Crystal & Symmetry & Method & Formation enthalpy with spin-orbit coupling [eV/atom] \\
\hline
In$_{2}$TlS$_{4}$ & Fd$\bar{3}$m & ML-DFT-r2SCAN & -0.56 \\
AlPd$_{4}$YSb$_{2}$ & R$\bar{3}$m & ML-DFT-r2SCAN & -0.75 \\